amorphous Al53Ge37Ti10 oxynitride with 21% N by ML-HSE (remark: a learned potential made the glass) -> predicted gap with tail states 3.7 eV